Estimates, from a fitted model

For each compound: ML-estimated electrical resistivity [μΩ cm]; ML-estimated melting temperature [K]; ML-estimated Debye temperature Θ_D [kelvin]; ML-estimated coefficient of linear thermal expansion [10⁻⁶/K]
Mn0.8Al3.2C3: 100 2019 745 8.2
CaCu1.488Ni0.372Si2: 16 1417 433 14.3
CeAgSb3: 130 1248 202 14.5
Hf2S2P: 80 1956 258 10.6
YPt2Al: 41 1917 249 11.4
Eu2Sn3Pt: 120 1409 196 16.0
Rh2Y5: 220 1284 195 13.1
CeCo8Si4Pt: 130 1607 418 10.7